K2CaI2Cl2 [No. 157]; ML-r2SCAN+rVV10; in-plane (ab) hole effective mass 2.20 m_0
SrMg3SnN4 [No. 88]; ML-r2SCAN; in-plane (ab) hole effective mass 3.6 m_0
NiC(VO4)2 [P-3]; ML-r2SCAN; in-plane (ab) hole effective mass 4.9 m_0
Na2CdSiS4 [No. 121]; ML-r2SCAN; in-plane (ab) hole effective mass 1.18 m_0
Ga7S10 [R32]; ML-r2SCAN+rVV10; in-plane (ab) hole effective mass 13.2 m_0
SrIn2ZrO6 [No. 146]; ML-r2SCAN; in-plane (ab) hole effective mass 5.4 m_0
Tl2TiBr5F [No. 107]; ML-r2SCAN+rVV10; in-plane (ab) hole effective mass 0.69 m_0
Mg3VBr8 [No. 166]; ML-r2SCAN+U+rVV10; in-plane (ab) hole effective mass 7.9 m_0
CsSn4SbO7 [No. 186]; ML-r2SCAN; in-plane (ab) hole effective mass 2.04 m_0
TlLiBiF6 [P-31c]; ML-r2SCAN; in-plane (ab) hole effective mass 2.01 m_0
N6Sb [No. 166]; ML-r2SCAN; in-plane (ab) hole effective mass 2.16 m_0
Ca10(SbO4)6S [P-3]; ML-r2SCAN; in-plane (ab) hole effective mass 10.3 m_0